Hf5Ti6AlTlCu8 in No. 65 by ML-r²SCAN -> bulk modulus B 130 GPa
Hf4Bi3Se in No. 6 by ML-r2SCAN+rVV10 -> formation energy -0.48 eV/atom
ZrWOs4Al2 in No. 123 by ML-r²SCAN -> bulk modulus B 273 GPa
single-layer MoSi2N4/Ir(110) by ML-r2SCAN+rVV10 -> rigid work of separation 0.77 J/m^2
Pb(001) deposited on SrHfO3(001) by ML-r2SCAN+rVV10 with HSE06 band edges -> Schottky barrier height for electrons 2.09 eV
cubic K2Se(111) deposited on orthorhombic CsS(011) by ML-r2SCAN+rVV10 (remark: this method failed a lab check) -> interfacial work of separation 0.28 J/m^2
Mg2MnNbN4 in Pmn21 by ML-r²SCAN -> Drude plasma frequency 1.21 eV
Nb4N5 on Si(111), with segregated S by ML-r2SCAN with HSE06 band edges (remark: this method failed a lab check) -> Schottky barrier height for electrons 0.44 eV
AcZn4Ge3BiPt2 in No. 35 by ML-r²SCAN -> Drude plasma frequency 3.45 eV
amorphous As34Ge27Te27Se12 by ML-r2SCAN with HSE06's shift (remark: a learned potential made the glass; this method failed a lab check) -> estimated Tauc gap 0.69 eV
FrKRb2Zn3F12 in No. 47 by ML-r²SCAN -> formation energy -2.60 eV/atom
amorphous Si59Al41 oxynitride with 22% N by ML-r2SCAN+rVV10 (remark: a learned potential made the glass) -> mass per unit volume 2.75 g/cm3
amorphous Sn0.56Si0.26Zn0.11In0.07O1.855 by ML-r2SCAN+rVV10 (remark: a learned potential made the glass) -> mass per unit volume 5.38 g/cm3
Bi2NiSe4 in C2/m, at 300 K by ML-r2SCAN+rVV10 -> lattice thermal conductivity κl in the absence of isotopic disorder 1.30 W/mK
Y8Fe2Si7 in No. 29 by ML-r²SCAN (remark: without LO-TO splitting) -> top zone-centre optical mode 355 cm^-1
Li3P4H6IrRu in P63/mmc, (10-13) surface by an ML model of the study of adsorption in HSE06 (starting from r2SCAN's structures) -> HSE06 adsorption energy of CO -0.89 eV
Ba3Au2Zn in No. 123 by ML-r²SCAN -> Drude plasma frequency 4.34 eV
Pnna SnWO4(010) on I4/mmm Ba4As2O(001) by ML-r2SCAN+rVV10 (remark: this method failed a lab check) -> interfacial work of separation 0.85 J/m^2
Y(OH)3 in No. 18 by ML-HSE -> estimated Eg 6.22 eV
Sr2Zr3Ni8TeAs6 in No. 47 by ML-r²SCAN -> bulk modulus B 110 GPa
amorphous Ga27Ge15Se42Sn16 by ML-r²SCAN (remark: a learned potential made the glass) -> static relative permittivity 21.7
CaMg14Ti in No. 123 by ML-r²SCAN -> Drude plasma frequency 3.64 eV
LaRuOsO6 in No. 149 by ML-r2SCAN+U (remark: without LO-TO splitting) -> top zone-centre optical mode 712 cm^-1
YAu3Ge in No. 62 by ML-r²SCAN -> estimated Eg 0.00 eV